About these data: all values are estimated by a machine-learned model of the named method and are neither calculated nor measured. Some random noise has been added.

Method: estimated HSE06; property: neutral complex binding energy; structure: α-Al2O3 containing the Ru interstitial and the Sb_O substitutional defect as nearest neighbours; value: 4.4 eV.
Going by estimated HSE06, the neutral-state binding energy for a pair of adjacent defects in Si2N2O comprising the Al interstitial and a single Sc interstitial should be 1.5 eV.
For reference, the estimated HSE06 pair dissociation energy (energy needed to split the neutral pair into isolated neutral defects) for a single Li atom replacing Zn and Mg substituting for Zn in adjacent positions in the ZnTe (F-43m) lattice is about 0.83 eV.
In estimated HSE06, the pairing energy (isolated neutral defects minus neutral pair, positive if bound) associated with Mg substituting for In directly beside Si substituting for P in InP is 0.39 eV.
This section concerns an extra vanadium atom between lattice sites in the first coordination shell of an extra Al atom between lattice sites in tetragonal SrTiO3 (remark: all defects neutral), whose defect-pair binding energy in estimated HSE06 is 1.18 eV.
Method: estimated HSE06; property: neutral binding energy (referenced to the two isolated neutral defects, positive if pairing is favoured); structure: In0.5Ga0.5As, with In and Ga in alternate (001) planes (the real alloy is mostly random) containing a vacant In site and Al occupying one Ga site as nearest neighbours; value: 0.3 eV.
